Properties predicted by machine learning

crystal  space group  functional  remark  κ_min [W m⁻¹ K⁻¹]
Ca3Ni4Si4  I-43m  ML-r2SCAN meta-GGA  probably metallic, and in good metals electrons carry most of the heat  1.15
ZrAuSnAs  I4/m  ML-r2SCAN meta-GGA  probably metallic, and in good metals electrons carry most of the heat  0.565